Machine-learning estimates, not calculations

estimated hybrid DFT (HSE06) gives interstitial Ni next to interstitial vanadium (V, which isn't a vacancy) in diamond cubic Si (Fd-3m) (remark: shallow levels aren't counted) a (2+/+) double donor level above the valence band of 0.29 eV.
ML-predicted HSE06 predicts that nitrogen at an oxygen site paired with rhenium replacing a hafnium atom in monoclinic HfO2 has a binding energy (positive if they attract) (N_O(-1) + Re_Hf(0) → N_O–Re_Hf(-1)) of 0.24 eV.
ML-estimated HSE06 gives a complex of substitutional O on the N sublattice and interstitial Co in wurtzite GaN (remark: shallow levels aren't counted) an energy of the +2/0 transition above the valence band top of 2.96 eV.
ML-predicted r2SCAN predicts that mobile interstitial He in fcc Rh has an activation energy for migration of 0.37 eV.
ML-estimated HSE06 predicts that a nearest-neighbor pair of a Ni interstitial and Cl on the O site in monoclinic ZrO2 has a binding energy associated with Cl_O(+1) + Ni_i(0) → Cl_O–Ni_i(+1) of 0.37 eV.
ML-HSE06 gives the Mg-on-Si substitution as a nearest neighbour of the As_Si substitutional defect in 4H-SiC a defect-pair binding energy for As_Si(+1) + Mg_Si(-1) → As_Si–Mg_Si(0) of 0.55 eV.
estimated HSE06 gives the Sb_Si-Cu_i pair in SiGe, ordered as zinc blende (the real alloy is random) (remark: shallow levels aren't counted) a transition level above valence band (+2/0) of 0.62 eV.
estimated HSE06 gives a Cu_Al substitution next to Mn replacing an Al atom in alpha-Al2O3 (R-3c) a defect-pair binding energy for Cu_Al(-2) + Mn_Al(-1) → Cu_Al–Mn_Al(-3) of -0.72 eV.
estimated HSE06 gives a B atom occupying a Zn site next to Ca in place of one In atom in crystalline InGaZnO4, with Ga and Zn ordered in rows a binding energy (positive if they attract) (B_Zn(+1) + Ca_In(-1) → B_Zn–Ca_In(0)) of 0.52 eV.
surrogate HSE06 gives the C_O-S_O complex in rutile SnO2 a binding energy for all-neutral constituents of 1.26 eV.
ML-estimated HSE06 gives the As_O substitutional defect next to the In_Hf substitutional defect in Hf0.5Zr0.5O2 in hafnia's polar orthorhombic form, with Hf and Zr in alternate (001) planes an energy gain upon As_O(+7) + In_Hf(-1) → As_O–In_Hf(+6) of 1.79 eV.
ML-estimated HSE06 gives S on As's site next to a vacancy of As in zinc-blende AlAs a binding energy (positive if they attract) (S_As(+1) + v_As(+1) → S_As–v_As(+2)) of -0.11 eV.